Estimates, from a fitted model

For each compound: ML-estimated heat conductivity [W m⁻¹ K⁻¹]; ML-estimated modulus of compression [GPa]; ML-estimated enthalpy of formation [eV/atom]
Al-Yb-Cu compound AlYbCu2: 32 87 -0.34
PdPrSb: 2.4 83 -1.2
chalcopyrite GeMgP2: 21 71 -0.41
CuPdSb (copper palladium antimonide): 25 116 -0.32
Ru7Ge3: 6.1 245 -0.12
Ho2TeO2: 4.2 91 -3.3
Ge0.8Sn0.2 (No. 227): 9 70 0.01
LaCo4Sb12 (lanthanum cobalt antimonide): 3.7 92 -0.28